Machine-learning estimates, not calculations

estimated HSE06 run on β-Si3N4, nearest-neighbor pair of substitutional nitrogen on the silicon sublattice and a B_Si substitution finished: binding energy (positive if they attract) (B_Si(-1) + N_Si(-4) → B_Si–N_Si(-5)) = -1.44 eV
ML-HSE06 run on 4H-silicon carbide in P63mc, complex of substitutional vanadium on the carbon site and substitutional sulfur on the carbon site finished: association energy (S_C (q = +2) + vanadium_C (q = +1) → (S_C-vanadium_C) (q = +3), positive if bound) = -0.57 eV